These calculated values have been blurred a little, so none is exact.

For a silicon–nitrogen divacancy (Vac_Si–Vac_N) in beta-Si3N4 (remark: v_Si can rearrange into a lower defect), we find the approximate PBE0 binding energy (positive if they attract) (v_N(+1) + v_Si(-2) → v_N–v_Si(-1)) to be 4.25 eV.
Method: approximate r²SCAN+rVV10 with HSE06 band edges; property: electron barrier from the lower sheet into the upper; structure: a vertical LaOBr/PtSe2 heterostructure of monolayers; value: 2.16 eV.
As for S incorporated on the O sublattice in monoclinic HfO2, the transition level above valence band (+4/+2) with approximate PBE0 comes out at about 2.08 eV.
This section concerns the a-SiO2/Ni3Hf interface (remark: a learned potential made the glass; doubtful), whose hole barrier in approximate r²SCAN with HSE06 band edges is about 4.56 eV.
This section concerns interstitial H next to interstitial H in 2H-WS2 (P63/mmc), whose binding energy (positive if they attract) (H_i(0) + H_i(0) → H_i–H_i(0)) in approximate HSE06 hybrid DFT is 2.89 eV.
If you need the work of separation for Pbcn W2C(101) on R-3m TlBiS2(0001) (remark: this method failed a lab check: work of separation), approximate r²SCAN+rVV10 gives 1.9 J/m².
Evaluating the unrelaxed work of separation for the a-ZrO2/crystalline Cr interface, with 7 O/nm² at the interface (remark: a learned potential made the glass) with approximate r2SCAN meta-GGA gives 2.65 J/m².
For the Nb-terminated aluminium diboride-structured NbB2 (0001)/CoAl (110) interface, the work of separation expected from approximate r²SCAN+rVV10 is about 5.5 J/m².
